Surrogate-model predictions

surrogate HSE06 predicts that Be on Hf's site next to interstitial H in monoclinic HfO2 (space group P21/c) (remark: shallow levels aren't counted) has a position of the -1/-3 level above the VBM of 4.82 eV.